# Properties predicted by machine learning

Task: estimate the ML-r2SCAN+rVV10 with HSE06 band edges result for a P substitutional on Se in Ag2CdSiTe2Se2 in C2 (remark: further charges may be stable).
Answer: transition level above valence band (0/-1) 0.42 eV

Task: estimate the ML-HSE06 result for an Ag antisite on the O site in Ag2W2O7 in C2/m (remark: further charges may be stable).
Answer: transition level above valence band (0/-1) 2.48 eV